At the ML-r2SCAN+rVV10 with HSE06 band edges level, a tetragonal ZrSiSe(001) contact to monoclinic Gd3BiO3(100) (remark: this method failed a lab check; 4f levels left out) shows an electron barrier of 1.07 eV.
According to ML-r2SCAN+rVV10 with HSE06 band edges, a fcc Au(111) contact to scheelite-type CaZnF4(001) (remark: this method failed a lab check) has an electron barrier of 2.45 eV.
According to ML-r2SCAN+rVV10 with HSE06 band edges, a D0a TaNi3(010) contact to α-CdP2(100) (remark: this method failed a lab check) has an electron barrier of 1.00 eV.
At the ML-r2SCAN+rVV10 with HSE06 band edges level, Fm-3m Pt(110) on P63/mmc InSe(0001) (remark: this method failed a lab check) shows an electron barrier of 0.16 eV.
At the ML-r2SCAN+rVV10 with HSE06 band edges level, a tetragonal TiAl(101) contact to rhombohedral KLaTe2(01-12), fit 2 (remark: this method failed a lab check) shows an electron barrier of 0.51 eV.
At the ML-r2SCAN+rVV10 with HSE06 band edges level, Pm-3m VRh3(100) on Pnma SrY2O4(001) (remark: this method failed a lab check) shows an electron barrier of 1.52 eV.
At the ML-r2SCAN+rVV10 with HSE06 band edges level, a rhombohedral PtTe(0001) contact to trigonal Pr2O2S(0001) (remark: this method failed a lab check; 4f levels left out) shows an electron barrier of 2.76 eV.
According to ML-r2SCAN+rVV10 with HSE06 band edges, a monoclinic MoO2(010) contact to tetragonal Cu2ZnGeSe4(103), fit 2 (remark: this method failed a lab check) has an electron barrier of 0.29 eV.
According to ML-r2SCAN+rVV10 with HSE06 band edges, P6/mmm TiB2(0001) on Fm-3m NaI(100) (remark: this method failed a lab check) has an electron barrier of 0.90 eV.
At the ML-r2SCAN+rVV10 with HSE06 band edges level, a cubic PtSn2(110) contact to tetragonal LuVO4(100) (remark: this method failed a lab check) shows an electron barrier of 0.43 eV.
According to ML-r2SCAN+rVV10 with HSE06 band edges, a Td-WTe2(001) contact to orthorhombic LaYO3(001) (remark: this method failed a lab check) has an electron barrier of 4.80 eV.
At the ML-r2SCAN+rVV10 with HSE06 band edges level, an orthorhombic Fe3Al2Si4(010) contact to tetragonal SrO2(001) (remark: this method failed a lab check) shows an electron barrier of 2.98 eV.
At the ML-r2SCAN+rVV10 with HSE06 band edges level, a B2 HoRh(110) contact to perovskite GdScO3(110) (remark: this method failed a lab check; 4f levels left out) shows an electron barrier of 2.31 eV.
According to ML-r2SCAN+rVV10 with HSE06 band edges, a C49 ZrSi2(010) contact to tetragonal CdSnAs2(101) (remark: this method failed a lab check) has an electron barrier of -0.12 eV.
At the ML-r2SCAN+rVV10 with HSE06 band edges level, a hexagonal NbSi2(10-10) contact to cubic RbCaF3(100) (remark: this method failed a lab check) shows an electron barrier of 2.02 eV.
At the ML-r2SCAN+rVV10 with HSE06 band edges level, R-3m B13C2(01-12) on C2/c SrAl4O7(100) (remark: this method failed a lab check) shows an electron barrier of 1.49 eV.